Calculated results with some random noise added

4H-SiC in No. 186, (Sc_Si–Ge_Si) defect complex
functional: approximate DFT-HSE06
binding energy (positive if they attract) (Fermi level at the conduction band's bottom): -0.02 eV

HfO2 in No. 29, Ti_Hf
functional: approximate DFT-HSE06
transition level above valence band (+1/0): 0.73 eV

theta-Al2O3, (Vac_Al–N_O) defect complex
functional: approximate DFT-HSE06
remark: N_O–v_Al(-3) may not be converged; N_O–v_Al can rearrange into a lower defect
transition level below conduction band (-2/-3): 3 eV

monoclinic Ga2O3, (O_i–Al_Ga) defect complex
functional: approximate DFT-HSE06
binding energy (positive if they attract) (Al_Ga(0) + O_i(+1) → Al_Ga–O_i(+1)): 0.1 eV